Estimates, from a fitted model

ML-estimated band gap [eV]
NaIn0.05Sb0.95P2S6 | 2.39
NaYb0.3Sm0.7Se2 | 2.06
ZnGa4BaO8 | 4.30
Tb2MnSe4 | 1.78
InNaSb4O12 | 3.58
Pt3.92Pr0.08SeO3 | 0.74
Cu1.98Ag0.02HgSnTe4 | 0.43
Ag3TaSe4 | 2.26
tetragonal Al0.15In0.85CuSe2 [I-42d] | 1.15
KAg2PO4 | 3.16
Ba0.1Eu0.9S | 1.76
Ge0.94Cr0.06Te | 0.62
ZrLiBa2I3N2 | 2.36
monoclinic In2Na2SiO6 [Cc] | 3.90
Cs3Bi0.5Sb1.5Br9 | 2.42
hexagonal Zn0.5Sr0.5GeGaN3 [P63mc] | 3.06
YSmO3 | 5.39
orthorhombic GaSbSe3 [Pnma] | 1.58
MnTe0.9S0.1 | 1.69
K3GdV2O8 | 3.61
AgH | 2.02
ZnGeAsP | 1.74
Ti0.22RbW1.78O6 | 3.29
ErNP0.9Cr0.1 | 0.96
ErTlTe2 | 0.98
OsLa2Li2O10 | 1.19
V2SiTe4 | 0.26
As0.7Eu0.3SeI | 1.45
Lu0.7VFe0.3O4 | 2.20
ScTmO3 | 5.89
AlSrBO4 | 6.59
K3.92Cs0.08CdP2 | 1.47